Rough figures, taken from calculations and perturbed at random

Q: What does approximate HSE06 give for Ti_Hf–O_i in HfO2 in #29?
A: The (0/2−) transition level above the valence band is 2.85 eV.